Machine-learning estimates, not calculations

Crystal  Functional  Remark  Result
Pnma TiB(001) on Pm-3m ScPt(110)  estimated r2SCAN+rVV10  -  ideal work of separation (W_sep) 3.27 J m⁻²
PaN(111)/Mg2GeO4(111) stack  estimated r2SCAN+rVV10  this method failed a lab check: work of separation  ideal work of separation (W_sep) 4.4 J m⁻²
β-W(110)/Ti3Ge(110) stack  estimated r2SCAN+rVV10  -  ideal work of separation (W_sep) 4.69 J m⁻²
LiTl(110)/FeSe2(001) stack  estimated r2SCAN+rVV10  this method failed a lab check: work of separation  ideal work of separation (W_sep) 1.3 J m⁻²
Cs2ZrCl6(110)/LaOF(100) stack  estimated r2SCAN+rVV10  -  ideal work of separation (W_sep) 0.29 J m⁻²
Ag2MoO4(110)/CdZnTe2(112) [zincblende (110)] stack  estimated r2SCAN+rVV10  -  ideal work of separation (W_sep) 0.81 J m⁻²
MoSi2(101)/Pb(001) interface  estimated r2SCAN+rVV10  this method has passed no lab check, and failed one on pairs that react  separation work 1.43 J m⁻²
Pm-3m VIr3(110) on Cmcm TiSi2(021)  estimated r2SCAN+rVV10  -  ideal work of separation (W_sep) 5.25 J m⁻²